amorphous As36Pb21Te43 was studied in ML-r2SCAN+rVV10 (remark: a learned potential made the glass), where its density equals 6.04 g/cm³.